Machine-learning estimates, not calculations

* CuPd (110) coating on MgO (110): ML-r2SCAN+rVV10 (remark: this method failed a lab check: a work of adhesion's change between two substrates) W_sep 2.01 J m-2
* fcc Co (111)/K (110) interface: ML-r2SCAN+rVV10 W_sep 1.12 J m-2
* Pd (100)/tetragonal GeO2 (101) interface: ML-r2SCAN+rVV10 (remark: this method failed a lab check: work of separation) W_sep 1.63 J m-2
* Ga2Te5 (100)/CaAgP (10-10) interface: ML-r2SCAN+rVV10 W_sep 1.08 J m-2
* SrSn (010)/CeO2 (111) interface: ML-r2SCAN+rVV10 (remark: this method failed a lab check: work of separation) W_sep 1.13 J m-2
* Re(0001) on SiO2(111) (α-cristobalite structure): ML-r2SCAN+rVV10 (remark: this method failed a lab check: a work of adhesion's change between two substrates) W_sep 1 J m-2
* ScAl3 (111)/CrB (021) interface: ML-r2SCAN+rVV10 W_sep 4.62 J m-2
* P63/mmc Ti3SiC2(0001) on Fd-3m YIr2(111): ML-r2SCAN+rVV10 W_sep 4.75 J m-2
* Ag2BaSnS4 (001)/tetragonal HfO2 (001) interface: ML-r2SCAN+rVV10 W_sep 0.61 J m-2
* P-6m2 MoP(10-10) on I4/mcm Co2B(211): ML-r2SCAN+rVV10 W_sep 3.83 J m-2
* P63/mmc Ti2GaC(0001) on Pm-3m ScPt3(100): ML-r2SCAN+rVV10 W_sep 5.59 J m-2
* SrMoO4 (112)/SiO2 (110) [I-42d] interface: ML-r2SCAN+rVV10 W_sep 1.44 J m-2